Estimates for ideal, clean interfaces

crystal & method & work of separation [J m⁻²] \\
\hline
Ga$_{2}$O$_{3}$(10-11) (R-3c) covered by YVO$_{4}$(110) (I4$_{1}$/amd) & estimated r2SCAN+rVV10 & 1.17 \\